* KMnCl3 (#62), (1 2 1) slab: ML-r²SCAN+rVV10 surface energy γ 0.38 J/m2
* Ca(111) on MgF2(110) (rutile structure): ML-r²SCAN+rVV10 with HSE06 band edges electron injection barrier 1.58 eV
* WV3 (#63), (0 0 1) slab: ML-r2SCAN meta-GGA vacuum work function 4.80 eV
* R-3m PdCoO2(01-12) on F-43m ZnTe(110): ML-r²SCAN+rVV10 with HSE06 band edges (remark: this method failed a lab check) electron injection barrier 1.31 eV
* GaSe4 (#14), (1 0 0) slab: ML-RPBE RPBE adsorption energy of CO 0.07 eV
* Ca3Pd4Si2 (#12): ML-r2SCAN meta-GGA formation energy per atom -0.77 eV per atom
* Nb4ZnGaC2 (#187), (0001) slab: ML-r2SCAN meta-GGA r2SCAN-calculated fluorine adsorption energy ΔE_F -2.49 eV
* Ag3In2GaSe6 (#5): ML-HSE06 hybrid DFT estimated energy gap 1.09 eV
* CaMgFe4O8 (Cmc21): ML-HSE06, on the structure from r²SCAN+U ion-clamped dielectric constant 3.91
* Rh3Se8 on 4H-SiC(0001): ML-r²SCAN with HSE06 band edges (remark: this method failed a lab check) electron injection barrier 0.76 eV
* Be2SeS (P-4m2), at 300 K: ML-r2SCAN meta-GGA lattice thermal conductivity without isotope scattering 100 W/m-K
* In0.1875Ga0.8125As0.375Sb0.625/In0.625Ga0.375As0.875Sb0.125 on GaSb(001): ML-HSE06 with spin–orbit coupling (remark: this method failed a lab check) conduction band offset ΔEc (positive if lower in In0.1875Ga0.8125As0.375Sb0.625) -0.40 eV
* Y8CrSb7Se16 (#164): ML-DFT (PBEsol) electron-phonon resistivity at 300 K 90 μΩ cm
* amorphous Si79Al15B6 oxynitride with 70% N: ML-r2SCAN meta-GGA (remark: a learned potential made the glass) static k value 7.6
* Ti3IrAl4 (P4/mmm), (103) surface: an ML model of the study of adsorption in HSE06+D4 (starting from r²SCAN's structures) ΔE_N* (HSE06+D4) -2.64 eV
* amorphous Zn50Si28Sn22 oxide: ML-r2SCAN meta-GGA (remark: a learned potential made the glass) static k value 10.5
* glassy Bi0.59Al0.41O0.6N0.6: ML-r²SCAN with HSE06's shift (remark: a learned potential made the glass; this method failed a lab check) estimated Tauc bandgap Eg 2.49 eV
* BeTe(110)–ZrPd3 interface: ML-r2SCAN meta-GGA interfacial energy 1.07 J/m2
* cubic In2O3(110) covered by P-Ti3AlC(100): ML-r²SCAN+rVV10 with HSE06 band edges (remark: this method failed a lab check) electron injection barrier -0.45 eV
* Y2Mn2NSe (#156): ML-r2SCAN meta-GGA bulk modulus 84 GPa
* AlGaN (Al content 43.75%)/In0.125Al0.3125Ga0.5625N interface (substrate: GaN(10−10)): ML-HSE06 with spin–orbit coupling (remark: this method failed a lab check) valence band offset ΔEv (positive if lower in In0.125Al0.3125Ga0.5625N) -0.18 eV
* Ca3MgPdO6 (#167): ML-r²SCAN+U and HSE06 static dielectric constant κ 13.0
* ZrIn (#63): ML-r2SCAN meta-GGA modulus of rigidity (G) 46.2 GPa
* amorphous Sb56S31Te13: ML-r²SCAN+rVV10 (remark: a learned potential made the glass) per-atom formation energy -0.05 eV per atom
* Pr3SbO7 (#63): ML-r2SCAN meta-GGA average electron effective mass 0.58 m0
* MgSnC2Se8 (#64): ML-r2SCAN meta-GGA high-frequency dielectric constant ε∞ (r2SCAN) 6.49
* Li2SiO3(100) covered by CoAl(110): ML-r²SCAN+rVV10 (remark: this method failed a lab check) work of separation W_sep 0.46 J/m2
* Ti(10-10) contact to 1L-MoS2: ML-r²SCAN+rVV10 with HSE06 band edges (remark: this method failed a lab check) electron injection barrier 1.12 eV
* MoNb4Pt2 (#65): ML-r²SCAN+rVV10 estimated energy gap 0.00 eV
* La3PdHg3 (#57): ML-r2SCAN meta-GGA modulus of rigidity (G) 17.4 GPa
* glassy Ba0.55Si0.45O0.68N0.513: ML-r²SCAN+rVV10 (remark: a learned potential made the glass) E-modulus 59 GPa
* Hf3Rh4Ge4 (I-43m), Ge and Rh on each other's sites, charge: 0: ML-r2SCAN meta-GGA formation energy of a close antisite pair 1.85 eV